Approximate values from a learned model for possibly hypothetical materials.

lead(001)/monazite-structured lanthanum phosphate (001) stack
functional: ML-r2SCAN+rVV10 with HSE06 band edges
electron injection barrier: 3.02 eV

bismuth(0001)/TiO2-terminated cubic perovskite-structured strontium titanate (001) stack
functional: ML-r2SCAN+rVV10 with HSE06 band edges
electron injection barrier: 0.77 eV

rhodium(001)/paratellurite-structured tellurium dioxide (100) stack
functional: ML-r2SCAN+rVV10 with HSE06 band edges
electron injection barrier: 2.22 eV

gold(001)/Ca-terminated orthorhombic perovskite-structured calcium zirconate (010) stack
functional: ML-r2SCAN+rVV10 with HSE06 band edges
electron injection barrier: 2.83 eV

iridium(001)/rock salt-structured calcium oxide (110) stack
functional: ML-r2SCAN+rVV10 with HSE06 band edges
electron injection barrier: 2.49 eV

thallium(0001)/spinel-structured zinc aluminate (001) stack
functional: ML-r2SCAN+rVV10 with HSE06 band edges
electron injection barrier: 2.06 eV

niobium(110)/monoclinic tungsten trioxide-structured tungsten trioxide (−101) stack
functional: ML-r2SCAN+rVV10 with HSE06 band edges
electron injection barrier: -0.11 eV

vanadium(110)/TiO2-terminated cubic perovskite-structured strontium titanate (001) stack
functional: ML-r2SCAN+rVV10 with HSE06 band edges
electron injection barrier: -0.01 eV

sodium(110)/silica(0001) (quartz type) stack
functional: ML-r2SCAN+rVV10 with HSE06 band edges
electron injection barrier: 0.83 eV

titanium(0001)/monazite-structured lanthanum phosphate (010) stack
functional: ML-r2SCAN+rVV10 with HSE06 band edges
electron injection barrier: 2.64 eV

iridium(001)/B-type pentoxide-structured niobium pentoxide (100) stack
functional: ML-r2SCAN+rVV10 with HSE06 band edges
electron injection barrier: 0.94 eV

Ni(001) on ScPO4(100) (zircon structure)
functional: ML-r2SCAN+rVV10 with HSE06 band edges
electron injection barrier: 2.20 eV